Approximate values from a learned model for real and hypothetical materials (not calculations)

K3Rb2Tl2AgF8 [Pmm2, orthorhombic] by ML-r²SCAN with spin–orbit coupling -> SOC-induced spin-splitting parameter α (conduction band) 0.2122 eV Å
Ag5Mo4O14F [C2/c, monoclinic] by ML-r²SCAN with spin–orbit coupling -> SOC-induced spin-splitting parameter α (conduction band) 0.0000 eV Å
Na3Bi2ScS6 [C2/m] by ML-r²SCAN with spin–orbit coupling -> SOC-induced spin-splitting parameter α (conduction band) 0.0000 eV Å
Si3As2S3 [P1, triclinic] by ML-r²SCAN with spin–orbit coupling -> SOC-induced spin-splitting parameter α (conduction band) 0.0895 eV Å
Tb4BeCu3S8 [P2_1, monoclinic] by ML-r²SCAN with spin–orbit coupling -> SOC-induced spin-splitting parameter α (conduction band) 0.0745 eV Å
Ga(SeH)Se [Pc, monoclinic] by ML-r²SCAN with spin–orbit coupling -> SOC-induced spin-splitting parameter α (conduction band) 0.2050 eV Å
cadmium monouranate [Pbcm, orthorhombic] by ML-r²SCAN with spin–orbit coupling -> SOC-induced spin-splitting parameter α (conduction band) 0.0000 eV Å
La4Se3S3O18 [C2/m, monoclinic] by ML-r²SCAN with spin–orbit coupling -> SOC-induced spin-splitting parameter α (conduction band) 0.0000 eV Å